{"formula": "Mg2SrN2", "sg": "P-3m1, #164", "xc": "ML-r²SCAN+rVV10", "mean lattice thermal conductivity with one isotope of each element at 300 K by the Boltzmann equation in r2SCAN [W/(m K)]": 12.0}
{"formula": "GeSi6N4", "sg": "P21, #4", "xc": "ML-r2SCAN", "shear modulus [GPa]": 95}
{"formula": "C3H10Cl2N2Pd", "sg": "Pbcm, #57", "xc": "ML-HSE06", "predicted band gap [eV]": 3.28}
{"formula": "BaO3", "sg": "Aea2", "case": "(211) surface", "xc": "ML-r²SCAN+rVV10", "ionization energy [eV]": 4.07}